Under ambient conditions, Na2YBF8 (I4_1/a) has an ML-estimated thermal conductivity k of 0.0254 W/(cm K).